Machine-learning estimates for possibly hypothetical materials (not calculations)

When the crystalline NbYC2–a-ZrO2 interface, with 2 interfacial O atoms per nm² is calculated with ML-r2SCAN (remark: a learned potential made the glass; this method failed a lab check), the effective work function is 3.5 eV. We ran ML-r2SCAN on CsPuO2(CO3) [P6_3/mmc] and found that its predicted energy gap is 1.9 eV. When amorphous 73.9In2O3-17.4WO3-8.7ZnO (mol%) is calculated with ML-r²SCAN+rVV10 (remark: a learned potential made the glass), the E_form is -1.8 eV per atom. When Ca3Ta2In4Re2O21 [R-3] is calculated with ML-r2SCAN, the average linear thermal expansion coefficient at 300 K is 8 ×10⁻⁶ K⁻¹. When Mg2ZrB4O10 [P-42_1c] is calculated with ML-r2SCAN, the effective mass of holes is 6 m0. We ran ML-r²SCAN+rVV10 on NaLi2ErI6 [C2] and found that its effective mass of holes is 1.4 m0. We ran ML-r2SCAN on RbNaC4O7 [P3m1] and found that its electron effective mass is 4 m0. We ran ML-r²SCAN with HSE06 band edges on a Hf dopant on an Al site (Hf_Al) in ScAlF6 [P312] (defect formation energy minimized over growth conditions) (remark: further charges may be stable) and found that its midgap formation energy is -1.6 eV. When the (100) surface of RhAsS [P213] is calculated with ML-r²SCAN+rVV10, the valence band maximum below the vacuum level is 5.2 eV. When a Nb dopant on a La site (Nb_La) in La4SbO4I [P-1] (defect formation energy minimized over growth conditions) is calculated with ML-r²SCAN with HSE06 band edges (remark: further charges may be stable), the midgap formation energy is 2.4 eV. When amorphous SiO2/HfO2 with an oxide layer of 75% Th and 25% La is calculated with ML-r2SCAN (remark: a learned potential made the glass; this method failed a lab check; the HfO2 is largely crystalline), the threshold-voltage change (ΔVTH) is -0.46 V. When amorphous 38.7Al2O3-59.2SiO2-2.1Ta2O5 (mol%) is calculated with ML-r2SCAN (remark: a learned potential made the glass), the E_form is -3.0 eV per atom. We ran ML-PBEsol on SrAl2Si2 [Pnma] and found that its predicted energy gap is 0.0 eV. We ran ML-r2SCAN on the (001) facet of Sr6MgIn5 [Immm] and found that its E_ads of CO (r2SCAN) is -1.0 eV. When amorphous Si0.64Ti0.29Al0.07O1.287N0.452 is calculated with ML-r2SCAN (remark: a learned potential made the glass), the E_form is -2.4 eV per atom. We ran ML-r2SCAN on CeZn3As3 [Ama2] and found that its ε(0) is 27. When a-SiO2/a-HfO2 (oxide layer: 75% In + 25% Nd) is calculated with ML-r2SCAN (remark: a learned potential made the glass; this method failed a lab check; the HfO2 is largely crystalline), the threshold-voltage change (ΔVTH) is -0.28 V. When AlAs/Al0.625Ga0.375As on InP(110) is calculated with ML-HSE06 + SOC (remark: this method failed a lab check), the valence band offset of the first layer with respect to the second layer is -0.2 eV. We ran ML-HSE06 on LaZrNi10 [Pmmm] and found that its predicted energy gap is 0.0 eV. When La2Cu3Sn [Fmmm] is calculated with ML-r2SCAN, the predicted energy gap is 0.0 eV. We ran ML-RPBE on the (100) facet of LaNiGe3 [I4mm] and found that its DFT (RPBE) adsorption energy for Cl* is -1.5 eV. When Cs2CoS2 [Ibam] (at 300 K) is calculated with ML-r²SCAN+rVV10, the κ_lat without phonon-isotope scattering is 1.2 W m⁻¹ K⁻¹. When the (101) facet of Mg4OF6 [P4_2/nmc] (from the bulk band edges) is calculated with ML-r2SCAN, the valence band maximum below the vacuum level is 7.5 eV. We ran ML-r2SCAN on a dilute Ga dopant in Hf [P6_3/mmc] and found that its heat of solution ΔH_sol from the pure element is -0.6 eV. We ran ML-r²SCAN and HSE06 on Mn2O(SeO3) [P2_1/c] and found that its ε(0) is 9. When Ac3TaO7 [Pnma] is calculated with ML-HSE06, the predicted energy gap is 5.0 eV. When YCl3 [P6_3/m] is calculated with ML-r²SCAN and r²SCAN+rVV10, the high-frequency dielectric constant is 3.4. We ran ML-r²SCAN+rVV10 on the (110) surface of Nb2SnGeO8 [P-421m] and found that its valence band maximum below the vacuum level is 6.5 eV. We ran ML-DD-RSH-CAM on antisite K on the Li sublattice (K_Li) in K2LiGaF6 [Fm-3m] (remark: further charges may be stable) and found that its (0/+1) charge transition level above the VBM is 3.8 eV. We ran ML-r²SCAN+rVV10 on C16H16CdHf2S3 [P-1] and found that its effective mass of holes is 4 m0. We ran ML-r²SCAN+rVV10 on IrOCl3 [Pmc2_1] and found that its predicted energy gap is 0.2 eV. We ran ML-r²SCAN, from the Fermi surface on Ti8SiN7 [Fm-3m] and found that its mean plasma frequency is 4.2 eV.